Approximate values: calculated results with some random noise added.

Based on approximate r2SCAN+rVV10 with HSE06 band edges, the valence band lineup (PtSTe measured from Mo₀.₂₅W₀.₇₅Se₂) for a MoₓW₁₋ₓSe₂ (x = 0.25)/PtSTe heterobilayer (remark: this method failed a lab check: barrier for holes) is estimated at about 0.35 eV.
Estimated Em (3D) for interstitial potassium (Kᵢ) diffusion in cubic zinc telluride (F-43m, zinc-blende, charge state +1) (remark: The lowest form's or the saddle's largest moves, in the smaller cell and then in HSE06, add up to over 0.8 Å, so HSE06's value is less sure) (approximate r2SCAN meta-GGA): about 1.0 eV.
Approximate r2SCAN (VASP, on a learned potential's structure, cutoff ev: 450, mesh ang: 32, semicore: True) | the O-doped W Σ5(310) GB (interstitial site 1) | grain boundary segregation energy per defect | about -3.42 eV
According to approximate r2SCAN (Ansatz, on VASP's structure, spin orbit: False), the electron injection barrier shift for indium replacing silicon at site 1 (surrounded by 3 Ge and 1 Si) in atomic layer 3 of sample 4 of an amorphous Ti₀.₃₃(Si,Ge)0.67 contact on Si₀.₅Ge₀.₅ equals 0.34 eV.
Method: approximate r2SCAN meta-GGA; property: Arrhenius activation energy for diffusion; structure: Ru migration by the vacancy mechanism in Al (Fm-3m, fcc, on Al's site, paired with a vacancy of Al); value: 2.99 eV.
If approximate r2SCAN+rVV10 with HSE06 band edges is used for a MoTeSe/HfS₂ heterobilayer, the resulting conduction band lineup (MoTeSe measured from HfS₂) is 0.62 eV.
For Fᵢ-O_N in hexagonal gallium nitride (remark: F_i can rearrange into a lower defect), the complex binding energy for neutral pair from neutral constituents (positive means attraction) at the approximate HSE06 hybrid DFT level of theory is about 3.7 eV.
Approximate r2SCAN+rVV10 unrelaxed W_sep for single-layer PtSe₂ supported on Y (0001): 3.0 J/m².
Entry for Mg_Ga-Fe_Ga in β-gallium oxide: approximate r2SCAN meta-GGA complex binding energy for (Fe_Ga–Mg_Ga)× from Fe_Ga× + Mg_Ga× (positive means attraction) = 0.54 eV.
